Formula & Symmetry & Method & Interband ε2 (1.25 eV) \\
\hline
La-Sc-V compound LaSc$_{2}$V & R3m, no. 160 & ML-r²SCAN & 34.6 \\